Approximate values from a learned model for real and hypothetical materials.

crystal	method	remark	work of separation per unit area [J/m^2]
Th(100) on Ti₃AlC₂(0001), lattice match 2	ML-r2SCAN+rVV10	this method failed a lab check	3.04
BaF₂(110) on Ga₂AsP(112) [zincblende (110)]	ML-r2SCAN+rVV10	this method failed a lab check	0.68
CuAl₂(211) on ScF₃(110)	ML-r2SCAN+rVV10	this method failed a lab check	0.70
Ba₂ZnAs₂(010) on RbBr(100)	ML-r2SCAN+rVV10	this method failed a lab check	0.38
Fd-3m LaNi2(100) on P63mc GaN(10-10)	ML-r2SCAN+rVV10	this method failed a lab check	2.65
Ta₃AlC₂(0001) on ZnO(101̄0)	ML-r2SCAN+rVV10	this method failed a lab check	3.09
Fm-3m LiF(100) on Pa-3 ZnSe2(110)	ML-r2SCAN+rVV10	this method failed a lab check	0.20
Mo₂C(101) on NaTmS₂(0001)	ML-r2SCAN+rVV10	this method failed a lab check	0.99
GeS(100) on monoclinic BiVO₄(010)	ML-r2SCAN+rVV10	this method failed a lab check	0.38
NbP(101) on Y₂C(0001)	ML-r2SCAN+rVV10	this method failed a lab check	3.30
FePd(100) on SrTiO₃(110)	ML-r2SCAN+rVV10	this method failed a lab check	1.66
YRh₂(111) on SnO₂(101)	ML-r2SCAN+rVV10	this method failed a lab check	3.90
Ti₅Al₂C₃(0001) on Pd₃Sn(100)	ML-r2SCAN+rVV10	this method failed a lab check	5.02
CsCuO(100) on Bi₂O₂Se(101)	ML-r2SCAN+rVV10	this method failed a lab check	0.65
Nb₃Ge(100) on Ag(100)	ML-r2SCAN+rVV10	this method failed a lab check	2.65
Cmcm TaB(010) on I-42d CuAlS2(110)	ML-r2SCAN+rVV10	this method failed a lab check	2.86
Ti₃SiC₂(0001) on monoclinic Al₂O₃(100)	ML-r2SCAN+rVV10	this method failed a lab check	1.27
CoSn₂(101) on Ca₂Ge(001)	ML-r2SCAN+rVV10	this method failed a lab check	1.35
Zr₂Ni(110) on PrB₆(111)	ML-r2SCAN+rVV10	this method failed a lab check	3.09
Bi₄Se₃(0001) on Sb₂Te₂Se(0001)	ML-r2SCAN+rVV10	this method failed a lab check	0.32
Nb₃Sn(111) on t-ZrO₂(101)	ML-r2SCAN+rVV10	this method failed a lab check	2.11
AlInAs₂(100) [zincblende (110)] on CaMg₂Bi₂(0001)	ML-r2SCAN+rVV10	this method failed a lab check	0.75
P63/mmc V2AlC(0001) on F-43m YPtSb(110)	ML-r2SCAN+rVV10	this method failed a lab check	3.18
Fm-3m Cu(100) on Pm-3n V3Ge(110)	ML-r2SCAN+rVV10	this method failed a lab check	4.10
Y₂MoO₆(100) on CrB₄(001), lattice match 3	ML-r2SCAN+rVV10	this method failed a lab check	1.99
Fd-3m LuRh2(110) on Fm-3m TaN(100)	ML-r2SCAN+rVV10	this method failed a lab check	3.07
SiTe₂(0001) on hexagonal CdS(101̄0)	ML-r2SCAN+rVV10	this method failed a lab check	0.30
BiTi₈O₇(010) on NbFeSb(100)	ML-r2SCAN+rVV10	this method failed a lab check	2.33
Cu(111) on PdSb₂(100)	ML-r2SCAN+rVV10	this method failed a lab check	1.89
R-3 ZnSnF6(01-12) on P42/mnm ZnSb2O6(101)	ML-r2SCAN+rVV10	this method failed a lab check	1.12
Nb₂B₃(010) on tetragonal PbTiO₃(100)	ML-r2SCAN+rVV10	this method failed a lab check	2.95
Ba₃In₂O₆(001) on Ti₂Se(010)	ML-r2SCAN+rVV10	this method failed a lab check	2.06